Fm-3m NiSi2(110) on P4/mmm TiAlN2(110) [rock salt (100)] was studied in ML-r2SCAN+rVV10 (remark: this method failed a lab check), where its interface separation energy equals 1.62 J m⁻².
Within ML-DFT-r2SCAN, Rh3Fe on top of HfO2 (remark: a learned potential made the glass) is found to have an unrelaxed W_sep of 1.76 J m⁻².
Within ML-DFT-r2SCAN, orthorhombic CaYMo2P4(0 1 1) surface [Imma] is found to have a WF of 3.50 eV.
Within ML-r2SCAN+rVV10, tetragonal Ca3CdS4(0 0 1) surface [P4/mmm] is found to have an ionization potential of 5.19 eV.
PdZn on an AlSb (001) substrate was studied in ML-DFT-r2SCAN, where its interfacial energy equals 0.43 J m⁻².
melt-quenched amorphous SnO2-HfO2-In2O3-ZnO (38.4 mol% HfO2, 13 mol% In2O3 and 7.9 mol% ZnO, balance SnO2) was studied in ML-r2SCAN+rVV10 (remark: a learned potential made the glass), where its density equals 7.60 g cm⁻³.
The (100) surface of Li4Sn [C2/m] was studied in ML-DFT-r2SCAN, where its WF equals 2.70 eV.
monoclinic HgAu2SnSe3S [Cm] was studied in ML-r2SCAN+rVV10, where its formation enthalpy equals -0.15 eV per atom.
orthorhombic LiGa3Sb2S2 [Fmm2] was studied in ML-r2SCAN and HSE06, where its ε_∞ equals 8.5.
Mg3Zn on top of HfO2, interfacial oxygen 4.5 nm⁻² was studied in ML-DFT-r2SCAN (remark: a learned potential made the glass; this method failed a lab check), where its effective metal work function equals 3.41 eV.
Within ML-DFT-HSE06, a F-on-Se substitution in monoclinic Cu2In2SeS3 [C2] (remark: further charges may be stable) is found to have a (+1/0) donor level above the valence band of 1.08 eV.
monoclinic Pd18Al11 [Cm] was studied in ML-DFT-r2SCAN, where its formation enthalpy equals -0.83 eV per atom.
Within ML-r2SCAN+rVV10, monoclinic Ga7P7H3Cl3 [C2/m] is found to have a predicted bandgap energy of 1.98 eV.
tetragonal Cu13Cd2Sn3 [I-4m2] was studied in ML-DFT-r2SCAN, where its predicted bandgap energy equals 0.00 eV.
melt-quenched amorphous As45Se38Ge17 was studied in ML-r2SCAN+rVV10 (remark: a learned potential made the glass), where its modulus of elasticity equals 21.6 GPa.
melt-quenched amorphous Al2O3-SnO2-ZnO-Ga2O3 (33.5 mol% ZnO, 21.1 mol% Al2O3 and 3.1 mol% Ga2O3, balance SnO2) was studied in ML-DFT-r2SCAN (remark: a learned potential made the glass), where its static relative permittivity equals 12.3.
tetragonal V3SeO [I4_1/amd] was studied in ML-r2SCAN+rVV10, from the Fermi surface, where its ⟨ω_p⟩ equals 2.47 eV.
Within ML-r2SCAN with hybrid band edges, amorphous Ho0.6Zr0.4O1.7 on InGaAs2 (remark: a learned potential made the glass; this method failed a lab check; 4f levels left out) is found to have a conduction band offset (CBO, Ho0.6Zr0.4O1.7 relative to InGaAs2) of 2.64 eV.
the InxGa1−xAs (x = 0.25)–CdS1−xSex (x = 0.5625) heterointerface, strained to InP (001) was studied in ML-HSE06 with spin–orbit coupling (remark: this method failed a lab check), where its valence band offset (In0.25Ga0.75As relative to CdS0.4375Se0.5625) equals 1.02 eV.
the Ge1−xSnx (x = 0.0625)–Al0.375Ga0.625As0.9375P0.0625 heterointerface, strained to Ge (110) was studied in ML-HSE06 with spin–orbit coupling (remark: this method failed a lab check), where its valence band offset (Ge0.9375Sn0.0625 relative to Al0.375Ga0.625As0.9375P0.0625) equals 1.00 eV.
Within ML-r2SCAN+rVV10, LuMg (111) with a ZrRu (110) overlayer (remark: this method failed a lab check) is found to have an interface separation energy of 2.91 J m⁻².
amorphous Sr25Sb28Se47 was studied in ML-DFT-r2SCAN (remark: a learned potential made the glass), where its static relative permittivity equals 23.1.
Within ML-DFT-HSE06, a B-site vacancy in rhombohedral Sr6CaZr(BO3)6 [R-3] (remark: further charges may be stable) is found to have a (0/−1) acceptor level above the valence band of 2.41 eV.
A dilute Cu solute in Bi-II was studied in ML-r2SCAN+rVV10, where its solution energy relative to the elemental solute equals 1.14 eV.